Surrogate-model predictions

Within ML-r2SCAN+rVV10, a film of CrB (111) on BaMoO3 (100) is found to have a work of separation of 2.49 J/m².

Within ML-r2SCAN+rVV10, a film of Pd (111) on Bi12GeO20 (100) (remark: this method failed a lab check: work of separation) is found to have a work of separation of 1.34 J/m².

Within ML-r2SCAN+rVV10, a film of Ta (111) on CuS2 (100) is found to have a work of separation of 5.32 J/m².

Within ML-r2SCAN+rVV10, a film of TiAlN2 (001) [rock salt (100)] on Co2FeSi (110) is found to have a work of separation of 3.34 J/m².